Surrogate-model predictions

* Hf0.5Zr0.5O2 in hafnia's polar orthorhombic form, with Hf and Zr in alternate (001) planes, Zn at a site normally held by Zr directly beside substitutional Si on the Hf site: ML-predicted HSE06 (remark: shallow levels aren't counted) -1/-2 transition level relative to the CBM (downward) 4.18 eV
* monoclinic HfO2, Ag substituting for Hf directly beside the Lu_Hf substitutional defect: ML-predicted HSE06 (remark: shallow levels aren't counted) depth of the -3/-4 level below the CBM 3.35 eV